Estimates, from a fitted model

For each compound: ML-estimated highest zone-centre phonon frequency [cm⁻¹]; ML-estimated thermal conductivity [W/(cm K)]; ML-estimated compression modulus [GPa]; ML-estimated elastic modulus [GPa]
LaCu₀.₂₄Ag₀.₁₆Te₂: 180, 0.0080, 50.0, 65
barium gadolinium tantalum oxide: 770, 0.0283, 148, 180
CrNiWO₇: 1000, 0.0290, 67, 100
PrCr₇Ni₆H₆O₃₀: 1600, 0.0282, 64, 90
Ca₅Nb₂SO₁₃: 1000, 0.0143, 88, 120
Nb₁.₀₄Ti₆.₉₆Te₀.₀₂: 270, 0.128, 107, 110
Rb4CaCl6: 220, 0.0100, 17.6, 23
Cs₆PO₅Br: 820, 0.0055, 23.3, 23
Re0.91Ru0.09: 170, 0.373, 367, 470
Mg₀.₉₆Cu₀.₀₄F₂: 540, 0.096, 100, 130
NaAuN₂ [P4/mmm]: 1400, 0.055, 36.7, 46
Ca₁.₂Sr₁.₈SbN: 310, 0.0220, 54, 100
GaSb₀.₉₄Bi₀.₀₆: 230, 0.120, 56, 78
La(SbS3)3: 390, 0.0094, 31.7, 45
SiClN: 1000, 0.116, 35.6, 65
Ca₂CrCoO₆: 770, 0.0254, 128, 130
BCa₇F₁₂: 540, 0.0345, 76, 90
Sr2Ca3TeS8: 390, 0.0109, 45.8, 60
ScN2O2: 1800, 0.050, 59, 73
InSe₀.₉₈S₀.₀₂: 250, 0.060, 32.1, 38
Rb₄NClO₄: 1300, 0.0075, 19.7, 21
RbVH4O: 2200, 0.0179, 18.5, 29
Sb₀.₉₅P₀.₀₅: 200, 0.109, 40.4, 60
Cs₀.₄K₀.₆GaH₄: 1800, 0.0182, 10.1, 16
EuAl₃B₄O₁₂: 1300, 0.087, 174, 240
Hg₃PCl₃: 430, 0.00405, 21.6, 18
DyRu₂Ge₂: 290, 0.214, 134, 160
Cr₂NbS₄: 400, 0.0204, 79, 120
PbNi₂O₄: 620, 0.051, 163, 140
Cr₃GeO: 490, 0.054, 139, 170
LaFeMo3O12: 950, 0.0209, 76, 78
InSeI₀.₉Br₀.₁: 240, 0.0089, 17.6, 23